Machine-learning estimates for possibly hypothetical materials

With ML-r2SCAN+rVV10, we obtain for the MoCdTeO6 homobilayer (remark: this method failed a lab check) a work of separation of 0.552 J m⁻².